Q: What does ML-HSE06 with spin–orbit coupling give for an In0.5625Al0.4375As0.125P0.875/Al0.875Ga0.125As0.6875Sb0.3125 heterostructure, (001) orientation, at the in-plane lattice constant of GaAs (remark: this method failed a lab check)?
A: The conduction band offset ΔEc (positive if lower in In0.5625Al0.4375As0.125P0.875) is -0.10 eV.

Task: estimate the ML-r2SCAN result for V3Mo3C4 in Amm2.
Answer: plasma frequency 3.88 eV

Q: What does ML-r2SCAN with HSE06 band edges give for Ti2N on ZnO(0001) (remark: this method failed a lab check)?
A: The electron barrier height is -0.42 eV.

Task: estimate the ML-r2SCAN+rVV10 result for a-Sn0.44Zn0.32Mg0.24O1.44 (remark: a learned potential made the glass).
Answer: ρ 5.72 g/cm³

Task: estimate the ML model of the study of adsorption in HSE06+D4 (starting from r2SCAN+rVV10's structures) result for the (110) surface of CdSnAs2 in I-42d.
Answer: energy of adsorption of NH3 from the D4-corrected HSE06 hybrid functional -1.00 eV

Q: What does ML-r2SCAN+rVV10 with HSE06 band edges give for CoAl(110) on La2O3(0001) (A-type sesquioxide structure)?
A: The electron barrier height is 2.12 eV.

Q: What does ML-r2SCAN+rVV10 give for 1L-SnO supported on TiS2?
A: The unrelaxed interfacial cleavage energy is 0.25 J m⁻².

Task: estimate the ML-r2SCAN result for VSc2B6 in P6/mmm, #191.
Answer: K0 219 GPa

Q: What does ML-DD-RSH-CAM give for interstitial H in Sc2OS2 in P21 (remark: further charges may be stable)?
A: The trap level Et − Ev (0/+1) is 2.70 eV.

Task: estimate the ML-r2SCAN result for Ru in the Ti matrix (T = 600 K).
Answer: free energy of solute segregation to grain boundaries -0.54 eV

Task: estimate the ML-r2SCAN result for FePr3O6(31-2) surface in P2_1/c, #14 (remark: 4f levels left out).
Answer: ionization energy 4.75 eV

Task: estimate the ML-r2SCAN+rVV10 with HSE06 band edges result for cubic Mg3NF3(100) grown on cubic GaN(110).
Answer: valence band offset ΔEv (positive if lower in GaN) -0.76 eV

Q: What does ML-RPBE give for UNiNaS3(100) surface in Cmcm, #63?
A: The DFT (RPBE) adsorption energy for H* is 0.19 eV.

Q: What does ML-r2SCAN+rVV10 give for amorphous Nb58Si22W20 oxide (remark: a learned potential made the glass)?
A: The ρ is 3.89 g/cm³.

Q: What does ML-r2SCAN give for the (100) surface of CaPd2Cu2 in Fddd?
A: The surface energy per unit area is 1.20 J m⁻².

Q: What does ML-r2SCAN give for Sb6AlGe in Pmm2, #25?
A: The plasma frequency is 3.89 eV.

Q: What does ML-r2SCAN on a learned potential's paths give for interstitial Hf (Hf_i) diffusion in Hf in P6_3/mmc, #194 (path: the easiest)?
A: The Em is 0.35 eV.

Task: estimate the ML-r2SCAN result for Cu3Ru on amorphous ZrO2 (remark: a learned potential made the glass).
Answer: work of separation with slabs frozen at the interface geometry 1.32 J m⁻²

Task: estimate the ML model of a dielectric-dependent hybrid with spin–orbit coupling result for a β-(InxGa1−x)2O3 (x = 0.125)/β-(AlxGa1−x)2O3 (x = 0.375) heterostructure, (−201) orientation, at the in-plane lattice constant of β-Al1.25In0.5Ga0.25O3 (remark: this method failed a lab check).
Answer: valence band offset ΔEv (positive if lower in β-Al0.75Ga1.25O3) 0.19 eV

Task: estimate the ML-r2SCAN+rVV10 result for the (10-10) surface of HfTi2Be7Cr14 in R-3m.
Answer: surface energy per unit area 2.75 J m⁻²

Task: estimate the ML-r2SCAN result for Au3Sr4Ge in Pmm2, #25.
Answer: modulus of rigidity (G) 18.7 GPa

Q: What does ML-r2SCAN+rVV10 give for Sc2SbBr2 in R-3m, #166?
A: The ΔEf is -1.55 eV per atom.

Task: estimate the ML-r2SCAN and r2SCAN+rVV10 result for ordered GaAs0.6P0.4 in Amm2, #38.
Answer: ε(0) 12.4

Q: What does ML-HSE06 give for a substitutional F impurity at the S site in ZnP2S6 in C2/c, #15 (remark: further charges may be stable)?
A: The trap level Et − Ev (-1/0) is 1.79 eV.

Task: estimate the ML-r2SCAN+rVV10 result for a-Zr0.76N0.24 (density 2.385 g/cm³) (remark: a learned potential made the glass).
Answer: formation energy E_f -0.76 eV per atom

Q: What does ML-HSE06 give for a substitutional N impurity at the O site in VBiO4 in I4_1/amd, #141 (remark: further charges may be stable)?
A: The trap level Et − Ev (-1/0) is 1.18 eV.

Task: estimate the ML-r2SCAN result for TaGe2/O-terminated diamond(110).
Answer: energy per unit interface area -0.95 J m⁻²

Task: estimate the ML-r2SCAN result for Sn2Zn5Zr5Ge3(001) surface in Pmm2, #25.
Answer: surface energy per unit area 1.06 J m⁻²

Q: What does ML-r2SCAN+rVV10 give for Ga4Na3KS6(30-1) surface in C2/m, #12?
A: The ionization energy is 4.65 eV.

Q: What does ML-G0W0 with spin-orbit coupling give for BaLiN in Pca2_1, #29?
A: The estimated bandgap is 1.41 eV.

Q: What does ML-r2SCAN+rVV10 give for a-ZrAlOxNy (Zr:Al = 60:40, O:N = 62:38) (remark: a learned potential made the glass)?
A: The tensile modulus is 154 GPa.

Q: What does ML-r2SCAN give for Sn3InPt4Ba2 in P1, #1?
A: The ΔEf is -0.83 eV per atom.